# A fitted model's guesses for known or invented materials

At the ML-r²SCAN on a learned potential's paths level, Sr migration by the interstitial mechanism in Sr3BeS4 in I-42m (charge: 2, path: the easiest) shows a migration barrier of 0.6 eV.